The following values are all machine-learning estimates of the named functional's results, rather than calculations or measurements. Some random noise has been added.

Evaluating the neutral binding energy (referenced to the two isolated neutral defects, positive if pairing is favoured) for the Cr-on-Si substitution immediately neighbouring an extra Li atom between lattice sites in SiGe with ML-predicted HSE06 gives 1.81 eV.
Entry for the Cu_i defect at the interface of Ge(001) with an overlayer of YPd3 (remark: an idealized interface): ML-predicted r2SCAN segregation energy (minimum dopant energy over interface sites minus its energy within the semiconductor) = -1.2 eV.
In ML-predicted r2SCAN, the impurity-modified work of separation associated with In(101) on B-ended TaB2(0001) (aluminium diboride structure) with an amount of N equivalent to 1.00 ML between them (remark: not checked against measurements) is 0.41 J/m².
System: Ni(111)/corundum-type Ga2O3(0001) with 9.3e14 F atoms per square centimetre between film and substrate (remark: not checked against measurements); functional: ML-predicted r2SCAN; work of separation (relaxed separated slabs minus the joined interface, per unit area, with the impurity on its preferred side): about 0.7 J/m2.
Evaluating the pair dissociation energy (energy needed to split the neutral pair into isolated neutral defects) for rutile TiO2 containing the Cl-on-O substitution and Sc at an interstitial site as nearest neighbours with ML-predicted HSE06 gives -0.62 eV.
The ML-predicted HSE06 result for the total cluster binding energy of a complex of one vacancy and one Mg and three Sn on adjoining lattice sites in germanium (remark: all defects neutral) is 3.24 eV.
For Se occupying one Si site with an extra Cr atom between lattice sites as its nearest neighbour in silicon, the ML-predicted HSE06 binding energy (neutral pair relative to its separate neutral parts, positive if bound) is about 0.87 eV.
Next is Pd(001) on CrB-type VB(101) with 10.4 Cl atoms per square nanometre where the two meet (remark: not checked against measurements), where ML-predicted r2SCAN puts the relaxed interfacial work of separation at 0.4 J/m2.
The value we adopt for the ML-predicted r2SCAN interfacial segregation energy (energy at the preferred interface site, taking the semiconductor interior as zero) of amorphous Zn0.7Zr0.3O1.3 on Si(001) with the Al_Si substitutional defect at the interface (remark: an idealized interface; a learned potential made the glass) is about -1.11 eV.
At the ML-predicted r2SCAN level, the segregation energy (final minus initial energy as the dopant leaves the semiconductor interior for the best interface site) for substitutional S placed at the ScSi-on-Si(111) interface (remark: an idealized interface) is -2.8 eV.
We consider Cu2O (Pn-3m) in which a vacancy left by a missing O atom has captured a single Zn interstitial, for which the ML-predicted HSE06 pairing energy (isolated neutral defects minus neutral pair, positive if bound) is 1.9 eV.
This section concerns the 1NN complex of a single Cl atom replacing O with the As-on-O substitution in TiO2 (I41/amd) (remark: all defects neutral), whose defect-pair binding energy in ML-predicted HSE06 is about 2.32 eV.
In the case of the first-neighbour pair formed by Cu substituting for Ge and substitutional H on the Si site in SiGe (F-43m), the neutral-pair binding energy (positive when the pair is more stable than its separate neutral parts) from ML-predicted HSE06 is about 1.5 eV.
What does ML-predicted HSE06 give for the binding energy (separated minus paired, all defects neutral) of the first-neighbour pair formed by one Zn atom in an interstitial position and one Al atom in an interstitial position in Si3N4? 2.5 eV.
Result for the S_Si substitutional defect at the junction of Sb (arsenic type) and Si(111) (remark: an idealized interface), ML-predicted r2SCAN level, interfacial segregation energy: -1.2 eV.
The ML-predicted r2SCAN result for the segregation energy (energy change on moving the dopant from inside the semiconductor to its most stable interface site) of the C_Ge substitutional defect at the interface of Ge(110) with an overlayer of Hf3Ge2 (remark: an idealized interface) is -1.82 eV.
Based on ML-predicted r2SCAN, the relaxed work of separation (impurity left on the energetically preferred surface) for Sb(0001) bonded to B-ended ScB2(11-21) (aluminium diboride structure) with Cl at 2.33 monolayer coverage in between (remark: not checked against measurements) is estimated at 0.8 J/m².
Turning to a single F interstitial at the interface of Rh (fcc) on Si(001) (remark: an idealized interface), the ML-predicted r2SCAN segregation energy (best interface site versus semiconductor bulk, negative values favour pile-up) amounts to -1.4 eV.
